Compound, Functional, Electron injection barrier [eV]
Ag(111) on top of SnO2(110) (rutile structure), ML-r2SCAN+rVV10 with HSE06 band edges, -0.28
Rh(001) on TiO2-ended BaTiO3(001) (cubic perovskite structure), ML-r2SCAN+rVV10 with HSE06 band edges, 0.39